Predictions of a model fitted to DFT for known or invented materials (not calculations):

Ge₁₂Se₆₃Te₂₅ glass by ML-r²SCAN+rVV10 (remark: a learned potential made the glass) -> per-atom formation energy -0.01 eV per atom
Ga₆₂N₁₃Te₂₅ glass (3.108 g/cc) by ML-r²SCAN+rVV10 (remark: a learned potential made the glass) -> per-atom formation energy 0.12 eV per atom
Si₀.₈₅Ba₀.₁₅O₁.₈₅ glass by ML-r²SCAN+rVV10 (remark: a learned potential made the glass) -> per-atom formation energy -3.04 eV per atom
Ti₀.₅₈Si₀.₄₂O₂ glass by ML-r²SCAN+rVV10 (remark: a learned potential made the glass) -> per-atom formation energy -3.13 eV per atom
In₉S₄₁Sb₂₅Se₂₅ glass by ML-r²SCAN+rVV10 (remark: a learned potential made the glass) -> per-atom formation energy -0.24 eV per atom
Ge₁₉Se₇₀Sn₁₁ glass by ML-r²SCAN+rVV10 (remark: a learned potential made the glass) -> per-atom formation energy -0.20 eV per atom
Ge₂₈Se₇Si₁₃Te₅₂ glass by ML-r²SCAN+rVV10 (remark: a learned potential made the glass) -> per-atom formation energy 0.01 eV per atom
Mg₀.₇₆Ti₀.₂₄O₁.₂₄ glass by ML-r²SCAN+rVV10 (remark: a learned potential made the glass) -> per-atom formation energy -3.04 eV per atom
amorphous Mo37Cu26W20Co17 by ML-r2SCAN meta-GGA (remark: a learned potential made the glass) -> per-atom formation energy 0.34 eV per atom
Sb₃₁Se₄₃Te₂₆ glass by ML-r²SCAN+rVV10 (remark: a learned potential made the glass) -> per-atom formation energy -0.08 eV per atom
Sr₀.₇₈Al₀.₁₆Zn₀.₀₆O₁.₀₈ glass by ML-r²SCAN+rVV10 (remark: a learned potential made the glass) -> per-atom formation energy -2.99 eV per atom
Zr₀.₈₂Al₀.₁₈O₁.₉₁ glass by ML-r²SCAN+rVV10 (remark: a learned potential made the glass) -> per-atom formation energy -3.59 eV per atom
Zn₀.₅₂In₀.₃₆Sn₀.₁₂O₁.₃ glass by ML-r²SCAN+rVV10 (remark: a learned potential made the glass) -> per-atom formation energy -1.67 eV per atom
glassy B₁₆Fe₄₀Mo₃₅Ta₉ by ML-r2SCAN meta-GGA (remark: a learned potential made the glass) -> per-atom formation energy 0.12 eV per atom
Si₀.₆₁Ba₀.₁₆Hf₀.₁₂B₀.₁₁O₁.₇₈₅ glass by ML-r²SCAN+rVV10 (remark: a learned potential made the glass) -> per-atom formation energy -3.10 eV per atom
amorphous In57Ge32Sn6Hf5 oxide by ML-r²SCAN+rVV10 (remark: a learned potential made the glass) -> per-atom formation energy -1.88 eV per atom